compound  space group  method  result
MgBi₂  #98  ML-r²SCAN  electronic part of the relative permittivity at the r²SCAN level 18.5
ZnInGaTeS3  P1  ML-r²SCAN  high-frequency dielectric constant 6.30
InPO₄  #62  ML-HSE06  high-frequency dielectric constant 2.96
Cs₂BiCl₅  #62  ML-r²SCAN  electronic part of the relative permittivity at the r²SCAN level 3.17
CsZnFeF6  P-31c  ML-HSE06  high-frequency dielectric constant 2.12
BaSnS₂  #14  ML-r²SCAN and r²SCAN+rVV10  high-frequency dielectric constant 6.55
K₂ReI₆  #14  ML-r²SCAN+rVV10 and HSE06  high-frequency dielectric constant 4.48
Rb₆Nb₂PO₉F₃  #5  ML-HSE06  high-frequency dielectric constant 2.51
SrYAlSiO6  Pc  ML-r²SCAN  electronic part of the relative permittivity at the r²SCAN level 3.74
CuAu₂TaSe₄  #111  ML-HSE06  high-frequency dielectric constant 6.62
Ba₄Sr₂Zr₃Te₁₂  #9  ML-r²SCAN and r²SCAN+rVV10  high-frequency dielectric constant 9.0
Mg₂CdN₂  #166  ML-r²SCAN  high-frequency dielectric constant 6.66
Lu₄Cu₂O₇  #14  ML-HSE06  high-frequency dielectric constant 4.14
NaAlGe₂Se₆  #1  ML-r²SCAN  high-frequency dielectric constant 5.78
CaMgTi₂O₆  #15  ML-HSE06  high-frequency dielectric constant 3.40
SiSn₂O₄  #135  ML-r²SCAN0  high-frequency dielectric constant 4.40
BaSrUInS6  P21/c  ML-HSE06, on the structure from r²SCAN  high-frequency dielectric constant 5.84
CaSeO₄  #14  ML-HSE06  high-frequency dielectric constant 2.85
KLi₃WO₅  #14  ML-HSE06  high-frequency dielectric constant 3.03
BaSr5S6  C2/m  ML-HSE06  high-frequency dielectric constant 4.24
Ag₃Ni₂F₇  #139  ML-r²SCAN+U and HSE06  high-frequency dielectric constant 2.84
In₅Ag₈Se₆BrCl₆  #122  ML-r²SCAN  electronic part of the relative permittivity at the r²SCAN level 5.91
Cu₃Ge₄O₁₀(OH)₂  #2  ML-r²SCAN  electronic part of the relative permittivity at the r²SCAN level 3.47
LuAlO3  Pnma  ML-r²SCAN+U and HSE06  high-frequency dielectric constant 3.67